Estimated by a model fitted to DFT

{"formula": "hexagonal WN(0001) on a cubic GaP(110) substrate", "xc": "ML-predicted r2SCAN+rVV10", "remark": "this method failed a lab check: work of separation", "interfacial work of separation [J/m2]": 3.4}